non-crystalline Nb₀.₇₂Ge₀.₁₅Se₀.₁₃ by ML-r2SCAN+rVV10 (remark: a learned potential made the glass) => average distance between bonded atoms 2.893 Å
non-crystalline Sr₀.₂₄Te₀.₆S₀.₁₆ by ML-r2SCAN+rVV10 (remark: a learned potential made the glass) => average distance between bonded atoms 2.790 Å
non-crystalline Si₀.₅₄Zr₀.₃₅Ca₀.₁₁O₁.₈₉ by ML-r2SCAN+rVV10 (remark: a learned potential made the glass) => average distance between bonded atoms 1.940 Å
amorphous Ba46Al44Si10 oxide by ML-r2SCAN+rVV10 (remark: a learned potential made the glass) => average distance between bonded atoms 2.354 Å
amorphous Si26H40C34 at 2.136 g/cm³ by ML-r2SCAN+rVV10 (remark: a learned potential made the glass) => average distance between bonded atoms 1.848 Å
amorphous N54Si27B11H8 at 2.639 g/cm³ by ML-r2SCAN+rVV10 (remark: a learned potential made the glass) => average distance between bonded atoms 1.692 Å
amorphous Co50Ta50 oxide by ML-r2SCAN+rVV10 (remark: a learned potential made the glass) => average distance between bonded atoms 1.980 Å
non-crystalline Se₀.₄₈S₀.₅₂ by ML-r2SCAN+rVV10 (remark: a learned potential made the glass) => average distance between bonded atoms 2.227 Å
amorphous B60Ti40 oxide by ML-r2SCAN+rVV10 (remark: a learned potential made the glass) => average distance between bonded atoms 1.664 Å
a-Fe₀.₆₇Co₀.₂₁Nb₀.₁₂ by ML-r2SCAN meta-GGA (remark: a learned potential made the glass) => average distance between bonded atoms 2.626 Å
non-crystalline Si₀.₅₇Sn₀.₂₈W₀.₁₅O₂.₁₅ by ML-r2SCAN+rVV10 (remark: a learned potential made the glass) => average distance between bonded atoms 1.793 Å
non-crystalline La₀.₉₁Pb₀.₀₉O₁.₄₅ by ML-r2SCAN+rVV10 (remark: a learned potential made the glass) => average distance between bonded atoms 2.428 Å
amorphous W60Ni24Sr16 by ML-r2SCAN meta-GGA (remark: a learned potential made the glass) => average distance between bonded atoms 2.947 Å
amorphous Si74La26 oxynitride with 67% N by ML-r2SCAN+rVV10 (remark: a learned potential made the glass) => average distance between bonded atoms 2.048 Å
amorphous Sb5Ag5Se50Te40 by ML-r2SCAN+rVV10 (remark: a learned potential made the glass) => average distance between bonded atoms 2.660 Å
amorphous Si59S41 oxide by ML-r2SCAN+rVV10 (remark: a learned potential made the glass) => average distance between bonded atoms 1.622 Å
glassy titanium lanthanum aluminum oxide (La/(Ti+La+Al) = 0.3, Al/(Ti+La+Al) = 0.24) by ML-r2SCAN+rVV10 (remark: a learned potential made the glass) => average distance between bonded atoms 2.142 Å
non-crystalline Te₀.₆₂Se₀.₃₈ by ML-r2SCAN+rVV10 (remark: a learned potential made the glass) => average distance between bonded atoms 2.684 Å
amorphous Si53H25N13B9 at 2.081 g/cm³ by ML-r2SCAN+rVV10 (remark: a learned potential made the glass) => average distance between bonded atoms 2.126 Å
amorphous Co74Si14Ti12 by ML-r2SCAN meta-GGA (remark: a learned potential made the glass) => average distance between bonded atoms 2.548 Å
non-crystalline Hf₀.₅₁Te₀.₂₅Bi₀.₁₈Zr₀.₀₆O₁.₉₁ by ML-r2SCAN+rVV10 (remark: a learned potential made the glass) => average distance between bonded atoms 2.114 Å
non-crystalline Si₀.₅₉Ge₀.₂₂B₀.₁₉O₁.₉₀₅ by ML-r2SCAN+rVV10 (remark: a learned potential made the glass) => average distance between bonded atoms 1.606 Å
non-crystalline As₀.₄₉Te₀.₁₉Se₀.₃₂ by ML-r2SCAN+rVV10 (remark: a learned potential made the glass) => average distance between bonded atoms 2.509 Å
non-crystalline C-H (22 at.% H, balance C, ρ = 2.065 g/cm³) by ML-r2SCAN+rVV10 (remark: a learned potential made the glass) => average distance between bonded atoms 1.451 Å